CoPN possesses an ML-estimated thermal conductivity of 20 W m⁻¹ K⁻¹.
KEu0.4Ca0.6CO3F possesses an ML-estimated thermal conductivity of 2.3 W m⁻¹ K⁻¹.